Surrogate-model predictions

Calculations on a pair made of a substitutional Sr impurity at the Hf site and a substitutional B impurity at the Hf site in m-HfO₂ with surrogate HSE06 (remark: shallow levels aren't counted) yield a transition level (3-/-) above Ev of 2 eV.
Calculations on a pair made of a substitutional P impurity at the Si site and a substitutional Lu impurity at the Si site in 3C-SiC in F4̄3m, no. 216 with ML-HSE06 yield an E_bind for Lu_{Si}′ + P_{Si}• → (Lu_{Si}-P_{Si})× (positive if bound) of 0.62 eV.
With estimated HSE06, we obtain for a pair made of a substitutional La impurity at the Ga site and a substitutional Ca impurity at the Ga site in GaN (remark: shallow levels aren't counted) a donor level (0/+) below Ec of 2.98 eV.
Calculations on a pair made of the Ni interstitial and a substitutional B impurity at the Zr site in m-ZrO₂ with estimated HSE06 (remark: shallow levels aren't counted) yield a triple acceptor level (3-/2-) above Ev of 4.93 eV.
With estimated r²SCAN, we obtain for vacancy-mediated Te diffusion on the O sublattice in Al₂O₃ in C2/m, no. 12 (θ-phase, q=+2) a migration barrier of 3.52 eV.
With ML-estimated HSE06, we obtain for a pair made of a substitutional C impurity at the In site and a substitutional B impurity at the In site in bixbyite In₂O₃ in Ia3̄, no. 206 an E_bind for Fermi level in the middle of the gap (positive if bound) of 0.72 eV.